Estimates, from a fitted model

ML-estimated Debye characteristic temperature [kelvins]
Eu5Sn2Sb6 = 186
BaI3SeF = 123
Li0.88Nb3O1.39N2.61 = 452
Cr2Al3Tm2 = 352
Ni0.8075Mn0.0425V2Se4 (space group C2/m, #12) = 268
Ce0.74W0.26 = 148
ZnCa3 (space group Pnma, #62) = 223
Ce3N2 = 290
Cu2SrGeTe4 = 197
LaCu2Rb2Se2O4 = 249
HfGe3C2N2O9 = 329
SiNi4 = 415
MoCo = 419
CuSrSi3 (space group I4mm, #107) = 450
Cr2Sr2O5 (space group Ima2, #46) = 431
Cr2Sr3Ge2 = 249
Pb6Al6Mg = 176
BiCd (space group P63/mmc, #194) = 116
Mg2SrP2 (space group I4/mmm, #139) = 424
LiCaSb0.95As0.05 = 306
Er2Ni2Ge0.02Sn0.98 = 250
RuSe = 305
V0.07Nb0.93 (space group Im-3m, #229) = 269
Ba2Sc3P2O2 (space group I4/mmm, #139) = 338